compound & symmetry & case & method & remark & result \\
\hline
amorphous Ge41Te19S15Se25 & - & - & ML-DFT-r2SCAN & a learned potential made the glass & static relative permittivity 15.8 \\
rhombohedral BaBiCl3 & R3m, No. 160 & - & ML-DFT-r2SCAN & - & predicted band gap 1.21 eV \\
trigonal In9S8Se6Ti2(0001) & P-3, No. 147 & - & ML-DFT-r2SCAN & - & γ_surf 0.08 J/m2 \\
amorphous SiO2 covered by Mg3Ba & - & - & ML-DFT-r2SCAN & a learned potential made the glass & unrelaxed W_sep 1.91 J/m2 \\
triclinic As4Ba2CaCdSr2 & P-1, No. 2 & at 300 K & ML-r2SCAN+rVV10 & - & lattice contribution to thermal conductivity in the isotopically pure limit 1.00 W/(m·K) \\
ML InSe/Ag(111) & - & - & ML-r2SCAN+rVV10 with HSE06 band edges & this method failed a lab check & Schottky barrier to the conduction band 0.14 eV \\
Y0.5Bi0.5ScO3/KTa0.75Nb0.25O3 on SrTiO3(001) & - & - & an ML model of a dielectric-dependent hybrid with spin–orbit coupling & this method failed a lab check & CBO (KTa0.75Nb0.25O3 relative to Y0.5Bi0.5ScO3) -1.76 eV \\
tetragonal Ba3Mg2Sr & P4/mmm, No. 123 & - & ML-DFT-r2SCAN & - & predicted band gap 0.00 eV \\
Ca2ZnGa4Bi4P4 & C2/m & (13-2) surface & an ML model of the study of adsorption in HSE06 (starting from r2SCAN's structures) & - & HSE06 adsorption energy of O -0.19 eV \\
non-crystalline Si-C-N-B (22 at.% C, 11 at.% N and 8 at.% B, balance Si, 2.613 g/cc) & - & - & ML-DFT-r2SCAN & a learned potential made the glass & static relative permittivity 16.1 \\
orthorhombic magnesium phosphate (Mg3(PO4)2) & Cmce, No. 64 & - & ML-DFT-r2SCAN & - & CBM effective mass 0.47 m_e \\
cubic IrPS & P2_13, No. 198 & missing Ir atom (VIr) & ML-r2SCAN with HSE06 band edges & further charges may be stable & (+1/0) defect level above the top of the valence band 0.86 eV \\
non-crystalline Si0.84Sb0.16 & - & - & an ML model of a learned potential & - & density 4.07 g/cm3 \\
tetragonal Ga2MgPtZn2(001) & P4mm, No. 99 & - & ML-DFT-r2SCAN & - & γ_surf 0.88 J/m2 \\
HfRh2Al5 & I4/mmm & (001) surface & ML-DFT-r2SCAN & - & WF 3.81 eV \\
orthorhombic GaScTe3 & Cmc2_1, No. 36 & - & ML-r2SCAN+rVV10 & - & predicted band gap 0.61 eV \\